Estimates, from a fitted model

Columns: ML-estimated bandgap [eV]; ML-estimated high-frequency dielectric constant
CoC2S2N1.6O0.4 = 3.00 4.3
Ba2H4MgO10P2 = 7.23 2.8
EuO4Sb = 3.71 4.1
BrOSb = 2.99 5.5
Pd3Pb10S4I24 = 1.29 7.4
FeCoO3 = 1.49 7.5
Li0.1Cs0.9NdNb2O7 (Pmc2_1, No. 26) = 3.70 4.3
Tl0.05TePb0.95 = 0.32 31
Mg1.99Gd0.01PO5 = 8.08 2.5
Sn0.19Ca0.81Se = 2.11 7.2
Mn2O14Sr6TaYb = 2.15 4.4
CdCu6Ge3Ni3Se13 = 1.18 12
NaLiTe0.94S0.06 = 2.95 4.7
MoS1.78Se0.22 = 1.81 13
Li2MgS4Si = 4.24 4.1
Gd0.6Tb0.4H3 = 2.45 7.1
AsF3O4Pd3 (R3, No. 146) = 2.04 4.2
AlNaS2 = 4.34 3.8
La0.96Ce0.04OF = 5.45 3.3
Ga2O2.96Se0.04 = 4.74 3.6
RbBS1.9Se0.1 (R-3c) = 3.15 3.4
Be2O4Sn = 4.87 3.2
Li3.9Ga1.1TeO6 = 4.65 3.3
DyLi3Sb2 = 0.53 11